Ti3Ga in P63/mmc, (30-31) surface; ML-DFT-r2SCAN; work function: 4.09 eV
BaSi6 in Cmcm, (110) surface; ML-DFT-r2SCAN; work function: 3.33 eV
Ba3RhAs3 in P63, (10-10) surface; ML-r2SCAN+rVV10; work function: 2.63 eV
(010)-oriented orthorhombic Pt9Sn8SrV7 surface in Pmn21; ML-DFT-r2SCAN; work function: 3.78 eV
(100)-oriented cubic O9Pt3Sr2 surface in I23; ML-DFT-PBEsol; work function: 5.19 eV
(101)-oriented tetragonal Ge2LaPd2 surface in I4/mmm; ML-DFT-r2SCAN; work function: 3.06 eV
(105)-oriented tetragonal Au2CuTi2 surface in I4/mmm; ML-DFT-r2SCAN; work function: 4.28 eV
(10-10)-oriented trigonal MnNi3Te4 surface in P-3m1; ML-DFT-r2SCAN; work function: 4.82 eV